Surrogate-model predictions

- CuZn (110) in contact with WSi2 (110): ML-estimated r2SCAN+rVV10 (remark: this method has passed no lab check, and failed one on pairs that react) reversible work per unit area to separate the interface into two free surfaces 2.93 J/m^2
- film of FePd (101) on IrO2 (101): ML-estimated r2SCAN+rVV10 work per unit area to separate the interface into two free surfaces 3.5 J/m^2
- film of ZrMo2O8 (001) on Ag2SO4 (011): ML-estimated r2SCAN+rVV10 work per unit area to separate the interface into two free surfaces 0.67 J/m^2
- film of NdSb (100) on Ba2Bi2O5 (100): ML-estimated r2SCAN+rVV10 (remark: this method failed a lab check: work of separation) work per unit area to separate the interface into two free surfaces 0.9 J/m^2
- film of LaSn3 (110) on FeP2 (010): ML-estimated r2SCAN+rVV10 (remark: this method failed a lab check: work of separation) work per unit area to separate the interface into two free surfaces 1.96 J/m^2
- Co (0001) in contact with BaO-terminated BaTiO3 (001): ML-estimated r2SCAN+rVV10 (remark: this method failed a lab check: a work of adhesion's change between two substrates) reversible work per unit area to separate the interface into two free surfaces 0.84 J/m^2
- film of Ca3WO6 (001) on Pb2O3 (10-1): ML-estimated r2SCAN+rVV10 work per unit area to separate the interface into two free surfaces 1.29 J/m^2
- film of Co2MnSn (111) on Ru (10-11): ML-estimated r2SCAN+rVV10 work per unit area to separate the interface into two free surfaces 5.05 J/m^2
- film of W2B (101) on K (100): ML-estimated r2SCAN+rVV10 work per unit area to separate the interface into two free surfaces 1.11 J/m^2
- film of TbZn (110) on FeAl6 (100): ML-estimated r2SCAN+rVV10 work per unit area to separate the interface into two free surfaces 2.35 J/m^2
- film of ScPd3 (111) on LaMg (110): ML-estimated r2SCAN+rVV10 work per unit area to separate the interface into two free surfaces 2.78 J/m^2
- film of K2MgH4 (001) on InGaP2 (100) [zincblende (110)]: ML-estimated r2SCAN+rVV10 work per unit area to separate the interface into two free surfaces 0.47 J/m^2
- P63mc InN(10-10) on F-43m BAs(110): ML-estimated r2SCAN+rVV10 work per unit area to separate the interface into two free surfaces 1.52 J/m^2
- Pt (111) in contact with corundum-type Ga2O3 (11−20): ML-estimated r2SCAN+rVV10 (remark: this method failed a lab check: a work of adhesion's change between two substrates) reversible work per unit area to separate the interface into two free surfaces 1.59 J/m^2
- P4/mmm Sr2Nb5O9(001) on P41212 Ti5Si4(001): ML-estimated r2SCAN+rVV10 work per unit area to separate the interface into two free surfaces 2.03 J/m^2
- Pm-3m AuZn(100) on P213 FeSi(100): ML-estimated r2SCAN+rVV10 (remark: this method failed a lab check: work of separation) work per unit area to separate the interface into two free surfaces 3.43 J/m^2
- Pd (001) in contact with Ta-terminated Ta2B (001): ML-estimated r2SCAN+rVV10 (remark: this method has passed no lab check, and failed one on pairs that react) reversible work per unit area to separate the interface into two free surfaces 5.52 J/m^2
- film of YCo5 (10-10) on tetragonal MoO2 (001): ML-estimated r2SCAN+rVV10 work per unit area to separate the interface into two free surfaces 2.67 J/m^2
- I4/mcm Hf2Si(001) on Pnma Ca2GeO4(101): ML-estimated r2SCAN+rVV10 (remark: this method failed a lab check: work of separation) work per unit area to separate the interface into two free surfaces 1.53 J/m^2
- film of AlInAs2 (112) [zincblende (110)] on InP (110): ML-estimated r2SCAN+rVV10 work per unit area to separate the interface into two free surfaces 1.69 J/m^2
- film of RuAl (100) on Ta2B (101): ML-estimated r2SCAN+rVV10 work per unit area to separate the interface into two free surfaces 6.74 J/m^2
- Ni (001) in contact with LaPO4 (010): ML-estimated r2SCAN+rVV10 (remark: this method failed a lab check: a work of adhesion's change between two substrates) reversible work per unit area to separate the interface into two free surfaces 0.81 J/m^2
- film of BaNb4O6 (001) on Se (10-10): ML-estimated r2SCAN+rVV10 (remark: this method failed a lab check: work of separation) work per unit area to separate the interface into two free surfaces 0.89 J/m^2
- F-43m BAs(110) on P4/nmm BaHCl(001): ML-estimated r2SCAN+rVV10 work per unit area to separate the interface into two free surfaces 0.25 J/m^2